# Output of a DFT surrogate for known or invented materials (not simulated directly)

| Formula | Space group | Case | Functional | Remark | Result |
|---|---|---|---|---|---|
| GeSbTe glass (atomic ratio Ge:Sb:Te = 45:30:25) | - | - | ML-r2SCAN with HSE06's shift | a learned potential made the glass; this method failed a lab check | estimated Tauc optical gap 0.27 eV |
| Y8Ni2S | C2/m | - | ML-rev-vdW-DF2 | - | formation energy from the elements -0.47 eV/atom |
| Si0.03125Ge0.96875/In0.375Al0.125Ga0.5As0.9375Sb0.0625 on Si0.875Sn0.125(001) | - | - | ML-HSE06 + spin-orbit coupling | this method failed a lab check | barrier height for electrons going from the first layer to the second layer -0.21 eV |
| Y0.5Bi0.5ScO3/KTa0.25Nb0.75O3 on SrTiO3(001) | - | - | an ML model of a dielectric-dependent hybrid + spin-orbit coupling | this method failed a lab check | barrier height for electrons going from the first layer to the second layer -2.12 eV |
| In0.1875Al0.5625Ga0.25Sb/GaAs0.0625Sb0.9375 on InAs(001) | - | - | ML-HSE06 + spin-orbit coupling | this method failed a lab check | barrier height for electrons going from the first layer to the second layer -0.48 eV |
| AuVBr3 | P6_3/mmc | T/K = 300 | ML-r2SCAN+U+rVV10 | - | isotopically pure lattice thermal conductivity 1.88 W m⁻¹ K⁻¹ |
| Cu3In | Pm-3m | - | ML-r2SCAN | - | formation energy from the elements 0.02 eV/atom |
| B–Mg–Al–Si–O glass (22.7 at.% B, 6.9 at.% Mg, 6.5 at.% Al, 4.5 at.% Si and 59.5 at.% O) | - | - | ML-r2SCAN | a learned potential made the glass | static dielectric constant ε_0 5.17 |
| Al–Si–Sc–O glass (26.7 at.% Al, 9.2 at.% Si, 2.3 at.% Sc and 61.8 at.% O) | - | - | ML-r2SCAN | a learned potential made the glass | estimated band gap including tail states 4.33 eV |
| KNaHf6O13 | Cm | - | ML-HSE06 | - | estimated electronic band gap 5.95 eV |
| Ta–Sr–La–O glass (23.3 at.% Ta, 6.4 at.% Sr, 2.2 at.% La and 68.1 at.% O) | - | - | an ML model of a learned potential | - | density (d) 6.09 g cm⁻³ |
| Gd2Al6SnPb3O16 | P1 | - | ML-r2SCANh | - | static dielectric constant κ 17.5 |
| Si–Bi–O glass (29.9 at.% Si, 4.1 at.% Bi and 66 at.% O) | - | - | ML-r2SCAN+rVV10 | a learned potential made the glass | Young's modulus 60 GPa |
| In6Ge4Te25 | Pccn | T/K = 300 | ML-r2SCAN+rVV10 | - | isotopically pure lattice thermal conductivity 0.74 W m⁻¹ K⁻¹ |
| Al0.8125Ga0.1875As/In0.25Al0.75P on In0.6875Al0.3125P(001) | - | - | ML-HSE06 + spin-orbit coupling | this method failed a lab check | barrier height for electrons going from the first layer to the second layer -0.28 eV |
| AgCuCdGeSe4 | I-4 | point defect V_Ag | ML-r2SCAN+rVV10 with HSE06 band edges | further charges may be stable | ε(−/0) − E_v 0.03 eV |